ML estimates for real and hypothetical materials:

| crystal | space group | theory | result |
|---|---|---|---|
| La3Ni2Pt7 | R-3m | ML-DFT-r2SCAN | largest principal plasma frequency 3.0 eV |
| LiPdTlF₆ | P321, no. 150 | ML-r²SCAN+U | estimated volume deformation potential of the minimum direct band gap 0.1 eV |
| I4/mmm Sr3Ti2O7(001) on Fm-3m SrSe(100), fit 2 | - | ML-r²SCAN+rVV10 with HSE06 band edges | CBO (Sr₃Ti₂O₇ relative to SrSe) -0.6 eV |
| V₄Fe₇Si₄Ni | P4/mmm, no. 123 | ML-DFT-r2SCAN | crystallographic density Dx 7.2 g/cc |
| Pd₃MgAl₆ | R3̄m, no. 166 | ML-DFT-r2SCAN | Q_LSP (−ε′/ε″) at 633 nm 0.1 |
| Cr₄GaC₂As | P6̄m2, no. 187 | ML-DFT-r2SCAN | bulk modulus 129 GPa |
| Ga6ThTe8 | P-3m1 | ML-DFT-HSE06 | estimated Eg (direct) 1.1 eV |
| MgRhIr2 | Imm2 | ML-DFT-r2SCAN | electrical resistivity times electron mean free path (ρ·λ) for transport along the best axis 6.0 ×10⁻¹⁶ Ω m² |